Task: estimate the ML-r2SCAN+rVV10 result for In3Pb2Pt2 (space group Pmmn).
Answer: compression modulus 81 GPa

Q: What does ML-DFT (r2SCAN) give for PdInO₂ (space group R3̄m)?
A: The hole effective mass is 1.00 m_e.

Q: What does ML-r2SCAN+rVV10 give for GeTeSe glass (atomic ratio Ge:Te:Se = 22:49:29) (remark: a learned potential made the glass)?
A: The density (d) is 4.99 g/cm³.

Q: What does ML-r2SCAN+rVV10 give for K₂Ga₂GeSe₆ (space group Fdd2)?
A: The compression modulus is 21.6 GPa.

Task: estimate the ML-DFT (r2SCAN) result for MgPd₂PtV (space group P4/mmm).
Answer: estimated bandgap energy 0.00 eV

Task: estimate the ML-DFT-PBEsol result for the (001) SrCoGa₄ surface (space group P4/nbm).
Answer: electron work function 2.32 eV

Q: What does ML-r2SCAN+rVV10 with HSE06 band edges give for BaMoO₃(100) on a Cu₃NbS₄(100) substrate (remark: this method failed a lab check)?
A: The n-SBH is 0.46 eV.

Task: estimate the ML-hybrid DFT (HSE06) result for nickel dichromate (space group C2/c).
Answer: estimated bandgap energy 3.30 eV

Q: What does ML-DFT (r2SCAN) give for Sm₃Cu₄Ge₄ (space group Immm)?
A: The G is 68 GPa.

Task: estimate the ML-r2SCAN with HSE06 band edges result for 3C-SiC(001) with an YNi₃ overlayer (remark: this method failed a lab check).
Answer: n-SBH 0.53 eV

Task: estimate the ML-r2SCAN with HSE06 band edges result for Si(001) with a TiIr₃ overlayer, with Ca segregation (remark: this method failed a lab check).
Answer: n-SBH 0.45 eV

Task: estimate the ML-DFT (r2SCAN) result for phosphoryl fluoride (space group P1).
Answer: estimated bandgap energy 7.33 eV

Q: What does ML-hybrid DFT (HSE06) give for interstitial Ba (Baᵢ) in Ba₃LaUAlN₆ (space group P1̄) (remark: further charges may be stable)?
A: The (+/0) defect level above the top of the valence band is 2.02 eV.

Task: estimate the ML-DFT (r2SCAN) result for Zr₅AsCu₃ (space group Cm).
Answer: compression modulus 123 GPa

Q: What does ML-DFT (r2SCAN) give for TaSi (space group Cmme)?
A: The enthalpy of formation is -0.44 eV atom⁻¹.

Task: estimate the ML-r2SCAN+rVV10 result for M-antimony(III) oxyfluoride (remark: without LO-TO splitting).
Answer: highest Γ-point phonon frequency 716 1/cm